Learned estimates of DFT results for known or invented materials (not simulated directly):

[ML-r²SCAN and HSE06] SrYF4 (space group I4/mcm): electronic permittivity = 2.57
[ML-r²SCAN+U and HSE06] Ca5SnSi6O18 (space group P-1): electronic permittivity = 2.91